Predictions of a model fitted to DFT

ML-r2SCAN run on orthorhombic Zr2TiPd (space group #63), (023) slab finished: adsorption energy of H by r2SCAN = -1.24 eV
ML-r2SCAN+rVV10 run on tetragonal Ga2Te5 (100) deposited on tetragonal BaAl2Te4 (100) (remark: this method failed a lab check) finished: work of separation = 0.22 J/m²
ML-r2SCAN+U+rVV10 run on cubic NiCl2O6 (space group #215) finished: estimated band gap = 4.02 eV
ML-r2SCAN run on amorphous SiO2/HfO2 with an oxide layer of Nb, at 10.9×10¹⁴ cations/cm² (remark: a learned potential made the glass; this method failed a lab check; the HfO2 is largely crystalline) finished: threshold shift = -0.238 V
ML-r2SCAN+rVV10 run on orthorhombic BaMg2Se3 (space group #71), interchange of one Mg atom and one Ba atom, charge: 0 finished: energy to exchange two nearby atoms = 2.19 eV
ML-r2SCAN run on tetragonal In14Re2Ru7O49 (space group #136) finished: formation energy = -1.43 eV per atom
ML-r2SCAN+rVV10 run on trigonal AgGaSiSe4 (space group #157), at T = 300 K finished: isotopically pure lattice thermal conductivity = 1.57 W/(m K)
ML-r2SCAN run on Ti3Pt5/Si (100) stack finished: interface energy = 0.46 J/m²
ML-r2SCAN run on IrO2/c-BN (110) stack finished: interface energy = -0.75 J/m²
ML-r2SCAN+rVV10 run on BaGa2Te2S2 (space group Cccm) (remark: without LO-TO splitting) finished: highest zone-center phonon = 357 cm⁻¹
ML-r2SCAN+rVV10 run on amorphous Nb51Bi49 oxide (remark: a learned potential made the glass) finished: Young's modulus = 58 GPa
ML-r2SCAN+rVV10 with HSE06 band edges run on Sn(100) on CaF2(110) (fluorite structure) finished: electron barrier = 4.35 eV
ML-r2SCAN run on orthorhombic MoCrCoIr (space group #47) finished: estimated band gap = 0.00 eV
ML-r2SCAN+U run on Ba3NiW2O9 (space group P63/mmc), neutral W vacancy, W-rich finished: formation energy = 3.05 eV
ML-PBEsol+U run on monoclinic Lu2HfGeO8 (space group #15) finished: static dielectric constant = 17.2
ML-r2SCAN+rVV10 run on amorphous Hf78Si13Y9 oxide (remark: a learned potential made the glass) finished: formation energy = -3.64 eV/atom
ML-r2SCAN+rVV10 run on RbTlAu2I4 (space group P-3m1) finished: electron effective mass = 0.53 electron masses
ML-r2SCAN+rVV10 run on triclinic Pb15PdS48 (space group #1) finished: formation energy = -0.26 eV per atom
ML-r2SCAN run on CaMg4S5 (space group C2/m) finished: mean linear thermal expansion at 300 K = 15.3 ppm/K
ML-r2SCAN run on monoclinic YAmSiB5O13 (space group #10) (remark: without LO-TO splitting) finished: highest zone-center phonon = 1389 cm⁻¹
ML-r2SCAN+rVV10 run on tetragonal La2Y3Tl15Bi10S30 (space group #107) finished: formation energy = -0.88 eV per atom
ML-r2SCAN+rVV10 run on a-Si0.51Mg0.43B0.06O1.218N0.215 (remark: a learned potential made the glass) finished: formation energy = -2.65 eV/atom
ML-r2SCAN run on monoclinic K4PaTaMn2O12 (space group #3) finished: hole mass = 2.92 m_e
ML-r2SCAN run on La3RhMg2In2Sn (space group Amm2) finished: plasma frequency = 2.28 eV
ML-HSE06 + SOC run on Ga0.125In0.875As/Ga0.625Al0.375Sb heterojunction grown on InP(001) (remark: this method failed a lab check) finished: hole barrier from the first layer into the second = -0.60 eV
ML-r2SCAN run on a-SiO2 with an Al3Lu metal gate (remark: a learned potential made the glass) finished: unrelaxed work of separation = 1.38 J/m²
ML-r2SCAN run on hexagonal U2CuGa3 (space group #194) finished: bulk modulus = 93 GPa
ML-r2SCAN run on Fe45Co31Ti6B18 amorphous alloy (remark: a learned potential made the glass; the modulus is about 15% above a fully relaxed glass's) finished: Young's modulus = 171 GPa
ML-r2SCAN+rVV10 run on bilayer NbRuS4 (remark: this method failed a lab check) finished: work of separation = 0.373 J/m²
ML-r2SCAN+rVV10 run on monoclinic Be4Zn2Sb2P4O21 (space group #15) finished: estimated band gap = 3.87 eV
ML-r2SCAN+U and HSE06 run on orthorhombic Nb3V9Cu6Ru3O40 (space group #22) finished: static dielectric constant = 17.0
ML-r2SCAN run on cubic La3CeN4 (space group #221) finished: mean linear thermal expansion at 300 K = 10.3 ppm/K